Learned estimates of DFT results for known or invented materials (not simulated directly):

| compound | space group | theory | estimated band gap [eV] |
|---|---|---|---|
| BiSbTe3 | C2/m | ML-HSE06 | 0.58 |
| Ba4PtS3 | Pm-3m | ML-HSE06 with spin-orbit coupling | 2.56 |
| Cs2GeSe5 | I4/mcm | an ML model of an optimally tuned hybrid with spin-orbit coupling | 2.75 |
| KInAl2Cl8 | R-3 | ML-HSE06 | 5.34 |